Estimates, from a fitted model

# ML-estimated volume per atom [Å³ per atom]; ML-estimated enthalpy of formation ΔH_f [eV atom⁻¹]; ML-estimated highest Γ-point phonon frequency [cm⁻¹]; ML-estimated Debye θ [kelvin]
CdBi2Se4: 27.9 -0.41 176 170
Ba0.9Eu0.1SnF4O0.08: 17.37 -3.3 517 230
Sc4PtCl4: 21.7 -1.9 345 280
Li3CuO3 [P4_2/mnm]: 9.58 -1.7 695 530
Mn2Cu3Ge0.5Sn0.5 [P6_3/mmc]: 13.90 -0.07 263 330
BrCl8OSb: 28.7 -0.49 795 130
Sr2FeRuO6: 12.15 -2.3 737 430
KSnVHO4F: 13.28 -2.2 1628 390
CuSbTe2Cl: 27.5 -0.35 224 180
GdPdO3F: 12.59 -2.3 687 370
Ce0.6Y0.4Si4: 18.53 -0.39 457 430
BaScLaCuO5 [P4bm]: 13.61 -3.0 719 410
KTa3(TeSe6)2: 26.5 -0.60 282 170
Tb4Hf3O12: 13.10 -3.9 763 440
CsTm2Ag3S5: 23.4 -1.4 317 220
HfSnSe4: 25.6 -0.9 246 190
BH3CTeCl: 16.05 -0.31 3063 190
YAgGe [P-62m]: 20.4 -0.70 213 330
TiAg2Mo3O12: 12.99 -1.9 949 310
MnH12Pb8C6Cl9O8 [P2/c]: 16.64 -0.9 2671 180
Y3AuO6: 13.53 -3.0 672 410
BaY2MnS5: 23.0 -2.1 385 280
KGdH6C13O12: 11.63 -0.9 2977 310
LuH2IrSeO7: 11.80 -1.6 1805 300